compound	space group	system	theory	remark	E$_{vac}$ − E$_{VBM}$ [eV]
lanthanum scandate	I4/mcm	(110) surface, from the bulk band edges	ML-DFT (r2SCAN)	-	4.73
Hf$_{2}$O$_{6}$Zr	C2/c	(110) surface, from the bulk band edges	ML-DFT (r2SCAN)	-	6.69
F$_{6}$HfNi	P$\bar{3}$1c	(10$\bar{1}$0) surface, from the bulk band edges	ML-DFT (r2SCAN)	-	9.04
BaSi(PO4)2	C2/m	(20-1) surface, from the bulk band edges	ML-hybrid DFT (HSE06)	-	9.26
Mn7W2N9	P21	(100) surface, from the bulk band edges	ML-hybrid DFT (HSE06)	-	4.61
Rb4Ce3ScS8	R-3m	(21-34) surface, from the bulk band edges	ML-r²SCAN+rVV10	-	2.73
yttrium orthovanadate	P2$_{1}$/c	(21$\bar{2}$) surface, from the bulk band edges	ML-DFT (r2SCAN)	-	7.99
magnesium telluride	F$\bar{4}$3m	(110) surface, from the bulk band edges	ML-r²SCAN+rVV10	-	6.18
Cl$_{10}$HgK$_{7}$Tl	P1	(010) surface, from the bulk band edges	ML-hybrid DFT (HSE06)	-	6.09
Sr3Mg2Cu2P4	P-3m1	(0001) surface, from the bulk band edges	ML-hybrid DFT (HSE06)	-	2.90
As$_{2}$BaO$_{6}$	P$\bar{3}$1m	(10$\bar{1}$1) surface, from the bulk band edges	ML-hybrid DFT (HSE06)	-	8.57
Mn$_{2}$O$_{6}$SnZn	R3	(11$\bar{2}$3) surface, from the bulk band edges	ML-r²SCAN+U	-	5.67
Sr2MnWO6	Fm-3m	(210) surface, from the bulk band edges	ML-hybrid DFT (HSE06)	-	4.53
lithium uranate	Cmcm	(001) surface, from the bulk band edges	ML-DFT (r2SCAN)	-	5.94
Mo$_{3}$S$_{2}$Se$_{4}$	P$\bar{6}$m2	(11$\bar{2}$2) surface, from the bulk band edges	ML-hybrid DFT (HSE06)	-	5.36
CdNiO$_{2}$	R$\bar{3}$m	(01$\bar{1}$2) surface, from the bulk band edges	ML-hybrid DFT (HSE06)	-	6.32
CaLiN$_{2}$Sc	P2$_{1}$/c	(102) surface, from the bulk band edges	ML-DFT (r2SCAN)	-	3.10
NdSb5O12	R-3m	(10-14) surface, from the bulk band edges	ML-DFT (r2SCAN)	4f levels left out	6.94
La3AgGeS7	P63	(11-21) facet, from the bulk band edges	ML-DFT (r2SCAN)	-	5.56
calcium titanate	P321	(10$\bar{1}$2) surface, from the bulk band edges	ML-hybrid DFT (HSE06)	-	7.57
CaO$_{6}$PV	P2$_{1}$/c	(010) surface, from the bulk band edges	ML-hybrid DFT (HSE06)	-	8.45
N$_{2}$OZr$_{2}$	P6$_{3}$/mmc	(10$\bar{1}$3) surface, from the bulk band edges	ML-DFT (r2SCAN)	-	4.78
Ho3CuSiSe7	P63	(11-20) facet, from the bulk band edges	ML-hybrid DFT (HSE06)	4f levels left out	5.02
Sc2Cd3Cu2F16	Pmmm	(011) surface, from the bulk band edges	ML-r²SCAN+U	-	8.09